At the ML-r²SCAN+rVV10 level, Li9V3GeSe4S10 (space group P4bm, #100) (remark: without LO-TO splitting) shows a highest zone-center phonon frequency of 531 cm-1.
According to ML-r2SCAN meta-GGA, Na4UO5 (space group I4/m) (remark: without LO-TO splitting) has a highest zone-center phonon frequency of 650 cm-1.
According to ML-r2SCAN meta-GGA, Fe6Si4Ge2O21 (space group P3m1, #156) (remark: without LO-TO splitting) has a highest zone-center phonon frequency of 1086 cm-1.
At the ML-r²SCAN+U level, Ba14Ti7Ni8O44 (space group P2_13, #198) (remark: without LO-TO splitting) shows a highest zone-center phonon frequency of 810 cm-1.
At the ML-r²SCAN+rVV10 level, BaLaAl2CuSe6 (space group P-1, #2) (remark: without LO-TO splitting) shows a highest zone-center phonon frequency of 398 cm-1.
At the ML-r²SCANh level, BaSr2Nb3Ge6N15 (space group P2_1, #4) (remark: without LO-TO splitting) shows a highest zone-center phonon frequency of 972 cm-1.
At the ML-r²SCAN+rVV10 level, InSb2S4I (space group C2/m, #12) (remark: without LO-TO splitting) shows a highest zone-center phonon frequency of 332 cm-1.
According to ML-r2SCAN meta-GGA, LuIrO4 (space group Cmc21) (remark: without LO-TO splitting) has a highest zone-center phonon frequency of 739 cm-1.
At the ML-HSEsol level, In2AlAsN3H3 (space group Cmc2_1, #36) (remark: without LO-TO splitting) shows a highest zone-center phonon frequency of 3223 cm-1.
At the ML-r²SCAN+rVV10 level, ordered K1.5Li0.5PuSe3 (space group C2/m, #12) (remark: without LO-TO splitting) shows a highest zone-center phonon frequency of 225 cm-1.
At the ML-PBE0 level, Ca4HfGe3Si4O20 (space group P-1, #2) (remark: without LO-TO splitting) shows a highest zone-center phonon frequency of 1048 cm-1.
According to ML-r2SCAN meta-GGA, MgBeZnSe3 (space group Cc, #9) (remark: without LO-TO splitting) has a highest zone-center phonon frequency of 473 cm-1.
According to ML-r2SCAN meta-GGA, FeNiCu (space group Imm2, #44) (remark: without LO-TO splitting) has a highest zone-center phonon frequency of 287 cm-1.
At the ML-r2SCAN meta-GGA level, TlFe2S3 (space group P2_1/m, #11) (remark: without LO-TO splitting) shows a highest zone-center phonon frequency of 393 cm-1.
According to ML-r2SCAN meta-GGA, Sr2Li2HfS5 (space group C2/m, #12) (remark: without LO-TO splitting) has a highest zone-center phonon frequency of 412 cm-1.
At the ML-r2SCAN meta-GGA level, NiSbVO6 (space group C2/m, #12) (remark: without LO-TO splitting) shows a highest zone-center phonon frequency of 816 cm-1.